Surrogate-model predictions for real and hypothetical materials (not calculations).

| Compound | Theory | Remark | Formation energy [eV/atom] |
|---|---|---|---|
| amorphous Zn40Si40Hf15As5 oxide | ML-r2SCAN+rVV10 | a learned potential made the glass | -2.6 |
| amorphous Ni66P19Co15 | ML-DFT (r2SCAN) | a learned potential made the glass | -0.2 |
| amorphous ZrO2/Al2O3-doped MgO (19.9 mol% ZrO2 and 4.7 mol% Al2O3) | ML-r2SCAN+rVV10 | a learned potential made the glass | -3.1 |
| amorphous TiO2-Bi2O3 (27.4 mol% Bi2O3, balance TiO2) | ML-r2SCAN+rVV10 | a learned potential made the glass | -2.6 |
| amorphous Si39Mo25B25Zr11 oxide | ML-r2SCAN+rVV10 | a learned potential made the glass | -2.7 |
| amorphous Hf0.8N0.2 | ML-DFT (r2SCAN) | a learned potential made the glass | -0.6 |
| amorphous Y39H35N16Si10 at 1.940 g/cm³ | ML-r2SCAN+rVV10 | a learned potential made the glass | -1.1 |
| amorphous Te88Mo12 (mass density 2.329 g cm⁻³) | ML-r2SCAN+rVV10 | a learned potential made the glass | 0.1 |
| amorphous Al61Mg15Si12Ca12 oxide | ML-r2SCAN+rVV10 | a learned potential made the glass | -3.2 |
| amorphous In53Sn31Co16 oxide | ML-r2SCAN+rVV10 | a learned potential made the glass | -1.8 |
| amorphous Te73Zn14Se13 | ML-r2SCAN+rVV10 | a learned potential made the glass | 0.0 |
| amorphous Mo73Co27 | ML-DFT (r2SCAN) | a learned potential made the glass | 0.3 |
| amorphous Sb36Ge17Sn22Te25 | ML-r2SCAN+rVV10 | a learned potential made the glass | 0.0 |
| amorphous Zr68Al21Ni11 oxide | ML-r2SCAN+rVV10 | a learned potential made the glass | -3.4 |
| amorphous Se94Al6 | ML-r2SCAN+rVV10 | a learned potential made the glass | 0.0 |
| amorphous Ta76Si24 (mass density 1.972 g cm⁻³) | ML-r2SCAN+rVV10 | a learned potential made the glass | -0.1 |